compound	space group	functional	remark	estimated volume deformation potential of the band gap a_V [eV]
Lu₅Re₂O₁₂	C2/m	ML-r2SCAN	-	0.49
BiCuSe2	Pnma	ML-r2SCAN+rVV10	-	-0.45
AgSn2(PO4)3	R-3c	ML-r2SCAN	-	-6.88
Li₂SrSnS₄	Cm	ML-r2SCAN+rVV10	-	-0.24
Co₂Ni₆Pd₃O₁₂	C2/c	ML-r2SCAN+U	-	-0.45
Sr₃TiV₂O₉	C2	ML-r2SCAN+U	-	3.00
SrNb₂(Te₂O₇)₂	P-1	ML-r2SCAN+U	-	1.42
BaLiF₆	C2/m	ML-r2SCAN+U	-	0.86
Rb₇K₂Pt₂C₄I₅	C2/m	ML-r2SCAN+rVV10	-	-0.38
LiIrWO₄	Cmcm	ML-r2SCAN+U	-	0.52
Ca₂HoTi₃AlO₁₁	P2₁/c	ML-r2SCAN+U	4f levels left out	-1.97
Bi₂ZnTiMoO₉	C2	ML-r2SCAN+rVV10	-	5.16
KBaB9O15	R3c	ML-r2SCAN	-	-3.80
Zn₇Ni₈VO₁₆	R-3m	ML-r2SCAN+U	-	-3.14
Ag₃Ga₃SiSe₈	P-4	ML-r2SCAN	-	-2.89
Ra₃TiS₅	I4/mcm	ML-r2SCAN+rVV10	-	1.52